Values estimated by a neural network for materials that may not exist.

Compound & Space group & Case & Theory & Remark & Result \\
\hline
ZnMgGe₂As₄ & I4̄ & Li(Zn) center & ML-r²SCAN with HSE06 band edges & further charges may be stable & transition level ε(0/-) measured down from the CBM 1.27 eV \\
ScCo₂GeSn & P1 & - & ML-r²SCAN & - & ρλ product along the best axis 26.0 ×10⁻¹⁶ Ω m² \\
Ag2ZnF4 & P21/c & - & ML-r²SCAN & - & energy separation ΔE to the next valence band 0.000 eV \\
ZnV₂O₆ & P2₁ & - & ML-HSE06 & - & refractive index 2.26 \\